Q: What does ML-r²SCAN+rVV10 give for AuNb₈Te₈Zn₁₅ in P3m1?
A: The modulus of rigidity (G) is 35.8 GPa.